Estimated by a model fitted to DFT

compound	symmetry	case	functional	remark	result
3C-SiC	F-43m	nearest-neighbor Li_i–Pt_Si pair	surrogate hybrid DFT (HSE06)	shallow levels aren't counted	(+/0) level relative to the valence band maximum 0.6 eV
monoclinic HfO2	P2_1/c	nearest-neighbor Hf_i–Zr_Hf pair	estimated hybrid DFT (HSE06)	shallow levels aren't counted	(3+/2+) level relative to the valence band maximum 3.75 eV
ZrO2	P42/nmc	Ni migration by the vacancy mechanism, tetragonal, on Zr's site, paired with a vacancy of Zr, charge -2	ML-estimated DFT (r2SCAN)	-	migration barrier 3.19 eV
θ-Al2O3	-	C_i migration, net charge +4	surrogate DFT (r2SCAN)	-	migration barrier 1.67 eV
cuprite Cu2O	-	C_i migration, net charge +4	ML-DFT (r2SCAN)	-	migration barrier 1.17 eV
zinc-blende GaAs	F-43m	S on As's site next to interstitial Cr	surrogate hybrid DFT (HSE06)	-	E_b (positive if bound) for E_F at midgap -0.1 eV
tetragonal SrTiO3	I4/mcm	nearest-neighbor B_Sr–Al_Sr pair	estimated hybrid DFT (HSE06)	shallow levels aren't counted	(2+/0) level relative to the valence band maximum 3.14 eV
bixbyite In2O3	-	nearest-neighbor Ni_i–F_O pair	estimated hybrid DFT (HSE06)	-	E_b (positive if bound) for neutral defects 0.14 eV
hexagonal GaN	-	nearest-neighbor Cl_i–La_Ga pair	ML-hybrid DFT (HSE06)	-	E_b (positive if bound) for La_Ga^× + Cl_i′ ⇌ (La_Ga–Cl_i)′ 0.56 eV
wurtzite ZnO	P6_3mc	nearest-neighbor Sr_Zn–Sn_Zn pair	surrogate hybrid DFT (HSE06)	-	E_b (positive if bound) for Sn_Zn^• + Sr_Zn^× ⇌ (Sn_Zn–Sr_Zn)^• -0.03 eV
tetragonal SnO	-	Co_i migration, singly positive	surrogate DFT (r2SCAN)	-	migration barrier 0.77 eV
rock-salt MgO	-	Cd_i migration, net charge 0	ML-DFT (r2SCAN)	-	migration barrier 0.82 eV
rock-salt TiC	-	diffusion of carbon-site magnesium via carbon vacancies	ML-predicted DFT (r2SCAN)	-	migration barrier 4.78 eV
Si2N2O	Cmc21	Al on Si's site next to Zr on Si's site	ML-estimated hybrid DFT (HSE06)	-	E_b (positive if bound) for Al_Si′ + Zr_Si′ ⇌ (Al_Si–Zr_Si)′′ -0.66 eV
zinc-blende Si0.5Ge0.5	-	nearest-neighbor P_Si–Au_Ge pair, long-range-ordered alloy	ML-predicted hybrid DFT (HSE06)	-	E_b (positive if bound) for Au_Ge′ + P_Si^• ⇌ (Au_Ge–P_Si)^× 0.87 eV
bixbyite Sc2O3	-	F_i migration, singly negative	ML-estimated DFT (r2SCAN)	-	migration barrier 1.7 eV